Neural-network predictions for possibly hypothetical materials

We ran ML-r²SCAN on Sr2LaRuO6 (space group P21/c) and found that its bulk modulus B is 133 GPa.

We ran ML-r2SCAN+rVV10 on LiZn3InSe5 (space group P-1) and found that its bulk modulus B is 50.5 GPa.

We ran ML-HSE06 + SOC on GaSb/MgS0.0625Se0.4375Te0.5 grown on AlP(110) (remark: this method failed a lab check) and found that its electron barrier from the first layer into the second layer is 0.12 eV.

We ran ML-r²SCAN on Pb3W(PO4)6 (space group R3) (300 K) and found that its isotopically pure κph is 1.00 W/m-K.

When amorphous Hf47Ta37La16 oxide is calculated with ML-r2SCAN+rVV10 (remark: a learned potential made the glass), the Young's modulus of elasticity is 114 GPa.

We ran ML-r²SCAN on amorphous aluminum gallium oxynitride (Al0.57Ga0.43O0.93N0.38) (remark: a learned potential made the glass) and found that its predicted band gap (tail states included) is 2.73 eV.

We ran ML-r²SCAN on a-Sn0.56Mg0.25Hf0.16In0.03O1.74 (remark: a learned potential made the glass) and found that its dielectric constant κ (static) is 14.7.

We ran ML-r2SCAN+rVV10 on P63/mmc Ti(10-11) on R-3m BaSiF6(11-20) (remark: this method failed a lab check) and found that its ideal work of separation is 0.77 J m-2.

When AcFeGe2O7 (space group C2) is calculated with ML-r2SCAN+U, the enthalpy of formation is -2.32 eV per atom.

We ran ML-r2SCAN+rVV10 with HSE06 band edges on a film of NaLuS2(10-14) (R-3m) on Pb2ZrTiO6(110) (I4mm) [perovskite (100)] and found that its hole barrier from the film into the substrate is 1.16 eV.

When the (011) face of SrZrO3 (space group Pnma) is calculated with ML-r²SCAN, the ΔE_H* (r2SCAN) is 0.87 eV.

We ran ML-r2SCAN+rVV10 on a-Sn0.54Ga0.37Zn0.09O1.72 (remark: a learned potential made the glass) and found that its ΔEf is -1.82 eV per atom.

When amorphous As74La21Ta5 oxynitride with 10% N is calculated with ML-r²SCAN (remark: a learned potential made the glass), the predicted band gap (tail states included) is 3.04 eV.

When Ca3Sc2UN6 (space group C2/m) is calculated with ML-r²SCAN, the mh is 1.44 m_0.

When a-Hf0.69Ta0.25Al0.06O2.1 is calculated with ML-r2SCAN with HSE06's shift (remark: a learned potential made the glass; this method failed a lab check), the predicted optical band gap Eg from the Tauc plot is 4.97 eV.

When BaGe0.5Ti0.5O3/BiAlO3 grown on Sr0.5Pb0.5ZrO3(001) is calculated with an ML model of a dielectric-dependent hybrid + SOC (remark: this method failed a lab check), the hole barrier from the first layer into the second layer is -0.37 eV.

We ran ML-r²SCAN on Cd5Mn10Ge5As4P16 (space group P-1) and found that its enthalpy of formation is -0.26 eV per atom.

We ran ML-r²SCAN on Sc2Ta4In3Sn8Ge (space group Amm2) and found that its predicted bandgap is 0.00 eV.

We ran ML-r²SCAN on Gd4Ni3Bi8 (space group R3m) and found that its predicted bandgap is 0.00 eV.

We ran ML-r²SCAN on Y2Pd2Ga (space group Immm) and found that its ωp is 4.01 eV.

When Hg0.125Cd0.875Te/In0.125Ga0.875As0.125Sb0.875 on CdTe(001) is calculated with ML-HSE06 + SOC (remark: this method failed a lab check), the electron barrier from the first layer into the second layer is -0.44 eV.

We ran ML-r2SCAN+U and HSE06 on BiCoF6 (space group P-1) and found that its εs is 14.1.

When the (110) surface of Cr2HfO5 (space group Cmcm) is calculated with ML-r2SCAN+U, the ionization potential is 5.37 eV.

When ML HfSe2 on a ZrSiS electrode is calculated with ML-r2SCAN+rVV10, the rigid work of separation is 0.27 J m-2.

When β-Ga1.5In0.5O3/β-Al1.25In0.5Ga0.25O3 grown on β-Al0.75In0.5Ga0.75O3(010) is calculated with an ML model of a dielectric-dependent hybrid + SOC (remark: this method failed a lab check), the hole barrier from the first layer into the second layer is 0.17 eV.

We ran ML-r2SCAN+rVV10 with HSE06 band edges on an In antisite on the La site in Sr2LaInMo2Se10 (space group P1) (growth conditions most conducive to defect formation) (remark: further charges may be stable) and found that its defect formation enthalpy with the Fermi energy at midgap is 0.75 eV.

We ran ML-r2SCAN+rVV10 with HSE06 band edges on Mo(110) on HfSiO4(101) (zircon structure) and found that its n-type Schottky barrier is 2.97 eV.

When a Ge channel with an amorphous Ga0.7Ta0.3O1.8 dielectric is calculated with ML-r2SCAN with hybrid band edges (remark: a learned potential made the glass; this method failed a lab check), the CBO (barrier for electrons) is 1.40 eV.

We ran an ML model of the study of adsorption in HSE06 (starting from r2SCAN's structures) on the (010) face of Pr2SeO6 (space group P212121) and found that its hybrid-DFT (HSE06) adsorption energy for *C is 4.46 eV.

We ran ML-r2SCAN+rVV10 on C15H10N2OS (space group P-1) and found that its bulk modulus B is 13.0 GPa.

When the (0001) face of MnPtAl (space group P63/mmc) is calculated with ML-r²SCAN, the work function Φ is 3.77 eV.

When Mg3Au2Bi (space group P4/mmm) is calculated with ML-r²SCAN, the ωp is 7.76 eV.